In place of calculations or measurements, all entries below give a machine-learned model's estimate of what the named method would yield. Some random noise has been added.

The E_b (positive = bound) for neutral defects that estimated DFT-HSE06 assigns to molybdenum in an interstitial position next to zinc in an interstitial position in elemental silicon is about 1.0 eV.
What does estimated DFT-HSE06 give for the association energy (> 0 is attractive) for neutral defects of In on Si's site next to interstitial F in zinc-blende SiGe (F-43m, an ordered alloy)? about 1.1 eV.
The value we adopt for the estimated DFT-HSE06 pairing energy for neutral defects (isolated defects minus complex) of a defect pair of substitutional Ti and Au at an interstitial site in Si is 3.0 eV.
If estimated DFT-HSE06 is used for Re at the Ge position adjacent to Pd at the Ge position (Re_Ge–Pd_Ge) in zinc-blende SiGe (ordered alloy phase), the resulting pairing energy (> 0 is attractive) for neutral defects is 0.4 eV.
In the case of a single In2MgV defect in diamond cubic silicon (Fd-3m, No. 227), the total binding energy (fully separated minus clustered, neutral charge states throughout) from estimated DFT-HSE06 is 5.4 eV.
Result for the nickel–zirconium complex (Ni_i–Zr_Si) in elemental silicon-I, estimated DFT-HSE06 level, pairing energy for neutral defects (positive = bound): 1.9 eV.
For reference, the estimated DFT-HSE06 binding energy of the added interstitial for diamond-cubic germanium containing one Li atom in an interstitial position attached to a vacancy whose nearest neighbours include four S (remark: all defects neutral) is about 1.46 eV.
Estimated pairing energy for neutral defects (energy released on pairing) for lithium on the silicon site complexed with niobium in an interstitial position in zinc blende Si₀.₅Ge₀.₅ (an ordered alloy) (estimated DFT-HSE06): 2.5 eV.
Estimated DFT-HSE06 predicts the overall cluster binding energy (all species neutral, positive when more stable than the fully separated parts) for a dopant-vacancy complex of composition BiB3V in diamond-cubic Ge (Fd-3m) to be 2.36 eV.
In estimated DFT-HSE06, the total binding energy (energy released on assembling the neutral cluster from isolated neutral defects) associated with a cluster of one Zn and three Al substituted next to a vacancy in elemental silicon-I is 5.0 eV.
When a Cr interstitial paired with substitutional Sn in diamond-cubic Ge is treated with estimated DFT-HSE06, the pair binding energy (positive means attraction) for neutral pair from neutral constituents is 0.3 eV.
What does estimated DFT-HSE06 give for the Eb (neutral defects, isolated defects minus complex) of the Mn_Ge–Be_Ge pair in α-Ge? 0.1 eV.
The estimated DFT-HSE06 data give the binding energy of the complex (neutral defects, > 0 is attractive) for H on Si's site next to N on Si's site in zinc-blende SiGe (F-43m, an ordered alloy) as about 1.1 eV.
